Surrogate-model predictions

Compound  Theory  Remark  Work of separation [J/m²]
Al (111) (Fm-3m) deposited on MgAl2Se4 (0001) (R-3m)  ML-r²SCAN+rVV10  this method failed a lab check: work of separation  0.26
ZrRu (110) (Pm-3m) deposited on CaTi2O4 (010) (Cmcm)  ML-r²SCAN+rVV10  -  2.85